Estimates, from a fitted model

# ML-estimated formation enthalpy [eV/atom]; ML-estimated bulk modulus [GPa]; ML-estimated hardness [HV]; ML-estimated volume per atom [Å^3]
BiGe is 0.00 49.7 119 27
Cl3In (space group No. 12) is -1.4 13.5 67 27
YCr2 is 0.09 92 441 17.8
NaSb3Se5 is -0.42 28.1 69 27
CdRh6Se10 is -0.49 120 522 19.0
CaPt is -0.9 85 250 21
ErGeTe3 (space group No. 162) is -0.8 29.6 172 32
GdO2 is -3.3 160 700 13.2
Cd2Mg is -0.07 45.6 126 21
LaN4Ru is -0.43 161 1108 12.2
CsO3P is -2.6 23.6 225 18.8
Cl2H4O2Pb is -1.1 23.4 79 14.6
AlN2Na3 is -0.61 65 483 13.7
GdNb6Mg6 is 0.00 86 281 21
IrLa2Si3 is -0.9 103 671 21
TeSeO5 is -0.9 37.0 361 14.5
Br6Mg4O19 is -0.73 24.7 290 14.5
Zr2S is -1.3 129 615 19.0
CuS2V is -0.8 96 345 15.6
CsGeNO is -1.2 52 471 19.1
Sb4Zr7 is -0.8 105 565 22
Nb3.4Ni9.6 is -0.32 206 584 12.3
CoGd2O5Sr is -3.1 132 741 13.5
Hg3AsCl3 is -0.56 23.2 52 27